These notes report only estimates from a machine-learned model of what the named methods would give, not calculations or measurements. Some random noise has been added.

Going by ML-estimated r2SCAN, the separation energy per unit area (after relaxation, impurity kept on the side that minimizes the energy) for a layer of Pd(001) on a substrate of B-ended Mo2B(001) (CuAl2 structure) with a sheet density of 3.3e14 Cl atoms per cm² sandwiched between them (remark: not checked against measurements) should be about 1.5 J/m2.
Based on ML-estimated r2SCAN+rVV10, the relaxed interfacial work of separation for a film of Sb(0001) on calcium hexaboride-type YB6(111) with F at 9.5 atoms per nm² at the interface (remark: this method has passed no lab check, and failed one on pairs that react) is estimated at 0.4 J/m2.
If ML-estimated r2SCAN is used for TiN(001)/LiTaO3(11-20) (lithium niobate structure) with F at 0.56 monolayer coverage between film and substrate (remark: not checked against measurements), the resulting relaxed interfacial work of separation is 0.64 J/m2.
Within ML-estimated r2SCAN+rVV10, the relaxed work of separation for Ir(001) on LiYF4(112) (scheelite structure) with a sheet density of 7.5e14 F atoms per cm² trapped beneath the film (remark: this method failed a lab check: a work of adhesion's change between two substrates) comes to 0.96 J/m2.
Question: For Rh(001) on delafossite-type PdCoO2(01-12) with 2.3 Mg atoms per square nanometre where the two meet (remark: this method has passed no lab check, and failed one on pairs that react), what is the relaxed work of separation (impurity left on the energetically preferred surface) in ML-estimated r2SCAN+rVV10? Answer: 2.58 J/m2.
As for a film of Au(001) on Sc2O3(110) (bixbyite structure) with 5.9e14 atoms/cm² of S at the interface (remark: not checked against measurements), the impurity-modified work of separation with ML-estimated r2SCAN comes out at 0.0 J/m².
With the ML-estimated r2SCAN+rVV10 functional, the film-substrate work of separation (including relaxation, with the impurity remaining on the surface where it is more stable) for the Y(0001)/tetragonal zirconia-type ZrO2(001) boundary decorated with Ti at an areal density of 7.7 nm^-2 (remark: this method failed a lab check: a work of adhesion's change between two substrates) works out to about 2.4 J/m².
Here the impurity-modified work of separation for MgWO4(-111) (wolframite structure) coated with Re(0001), with a sheet density of 9.0e14 Si atoms per cm² at the boundary (remark: this method failed a lab check: a work of adhesion's change between two substrates) is given by ML-estimated r2SCAN+rVV10 as about 1.34 J/m2.
The relaxed interfacial work of separation that ML-estimated r2SCAN+rVV10 assigns to a film of In(101) on Hf-ended HfB2(0001) (aluminium diboride structure) with F at a coverage of 1/4 ML at the interface (remark: this method has passed no lab check, and failed one on pairs that react) is 2.2 J/m2.
As for Al(111) deposited over 4.2 N atoms per square nanometre on TiSi-ended Mn5Si3-type Ti5Si3(0001) (remark: this method has passed no lab check, and failed one on pairs that react), the interfacial work of separation (both surfaces relaxed, impurity retained by the one that binds it more strongly) with ML-estimated r2SCAN+rVV10 comes out at 2.5 J/m2.
With ML-estimated r2SCAN, the relaxed separation work for rutile-type TiO2(100) coated with Os(0001), with 1.3e15 C atoms per square centimetre at the boundary (remark: not checked against measurements) is about 0.5 J/m².
The impurity-modified work of separation obtained with ML-estimated r2SCAN for a film of Au(001) on rock salt-type MgO(001) with 0.40 ML of B at the interface (remark: not checked against measurements) is about 0.8 J/m².
For Nb(110) on lithium niobate-type LiTaO3(10-10) with an amount of B equivalent to 0.22 ML where the two meet (remark: this method failed a lab check: a work of adhesion's change between two substrates), the relaxed separation work at the ML-estimated r2SCAN+rVV10 level of theory is 1.9 J/m².
The table lists the ML-estimated r2SCAN relaxed film-substrate work of separation for Pb(111) in contact with rhombohedral trifluoride-type AlF3(01-12) across an interface containing H at a coverage of 0.78 ML (remark: not checked against measurements) as about 0.11 J/m2.
The table lists the ML-estimated r2SCAN interfacial work of separation (both surfaces relaxed, impurity retained by the one that binds it more strongly) for RuSi(110) (caesium chloride structure) coated with TiN(001), with 0.62 ML of B at the boundary (remark: not checked against measurements) as 1.3 J/m2.
For Rh(111) on rock salt-type LiF(110) with F at a dose of 6.4e14 cm^-2 trapped beneath the film (remark: this method failed a lab check: a work of adhesion's change between two substrates), the relaxed separation work at the ML-estimated r2SCAN+rVV10 level of theory is about 0.9 J/m².
